Estimates only: a machine-learned model predicted what each named method would give, and no value below is a calculation or measurement. Some random noise has been added.

Our surrogate HSE estimate of the complex binding energy (positive means attraction) for neutral defects for interstitial Ni next to interstitial Zr in rutile TiO2 (P42/mnm) is -0.6 eV.
At the surrogate r²SCAN level, the interfacial segregation energy for B at a site normally held by Si located at the Si(111)/YGe boundary (remark: an idealized interface) is about -0.4 eV.
The surrogate r²SCAN prediction for the segregation energy (dopant energy at the best interface site minus that inside the semiconductor) of the Mo interstitial at the interface of Si(110) with an overlayer of IrO2 (remark: an idealized interface) is -1.19 eV.
For reference, the surrogate HSE binding energy of the added interstitial for the defect in diamond-cubic Ge (Fd-3m) made by adding W at an interstitial site to a dopant-vacancy complex of composition N4V (remark: all defects neutral) is 3.4 eV.
Turning to the Sn$_\text{Si}$–Au$_\text{i}$ pair in β-trisilicon tetranitride (P6$_3$/m), the surrogate HSE pairing energy for neutral pair from neutral constituents (positive = bound) amounts to 0.6 eV.
In the surrogate r²SCAN description of the Sn(100)-on-Hf-ended SrHfO3(101) (orthorhombic perovskite type) interface carrying 0.50 ML of O (remark: not checked against measurements), the work of separation (relaxed, with the impurity staying on whichever surface gives the lower energy) is 1.0 J m-2.
We consider Sc2O3(110) (bixbyite type) coated with Ba(110), with a sheet density of 8.1e14 Si atoms per cm² at the boundary (remark: this method failed a lab check: a work of adhesion's change between two substrates), for which the surrogate r2SCAN+rVV10 relaxed separation work (lower of the values for leaving the impurity on the film or on the substrate) is 0.70 J m-2.
We consider interstitial Sc at the interface that Si(111) forms with W5Si3 (remark: an idealized interface), for which the surrogate r²SCAN interfacial segregation energy is -2.1 eV.
Q: What is the surrogate HSE binding energy Eb (neutral pair from neutral constituents, positive = bound) for a defect pair of an Au dopant on an Y site and a Bi dopant on an O site in C-type yttrium oxide? A: 3.2 eV.
According to surrogate r²SCAN, the film-substrate work of separation (including relaxation, with the impurity remaining on the surface where it is more stable) for the Cu(111)/Ti-ended Ti2SC(0001) (211 MAX type) stack with O at 2/3 monolayer coverage between the layers (remark: not checked against measurements) equals about 0.80 J m-2.
The value we adopt for the surrogate r²SCAN interfacial segregation energy of the Er3Si5/Si(110) interface with a single H interstitial (remark: an idealized interface) is -1.6 eV.
This section concerns an interface between Mo3Ga and Si(110) containing interstitial W (remark: an idealized interface), whose energy of segregation (dopant at the optimal interface site minus dopant in the semiconductor) in surrogate r²SCAN is -3.0 eV.
According to surrogate HSE, the E_bind (positive if bound) for neutral defects for Fe on Ge's site next to Pt on Ge's site in diamond-cubic Ge (Fd-3m) equals about 0.6 eV.
In the case of an interface holding 6.7e14 atoms/cm² of B between Sc(0001) and B-ended HfB2(0001) (aluminium diboride type) (remark: not checked against measurements), the impurity-modified work of separation from surrogate r²SCAN is 3.9 J m-2.
If you need the binding energy (positive if they attract) (between neutral defects) for a substitutional germanium impurity at the beryllium site neighboring interstitial oxygen (Ge(Be)–O(i)) in bromellite (BeO), surrogate HSE gives 4.3 eV.
Entry for a complex of copper substituting for silicon and a vacant silicon site in zinc-blende SiGe (ordered alloy structure): surrogate HSE pairing energy (positive means attraction) for neutral defects = 1.63 eV.
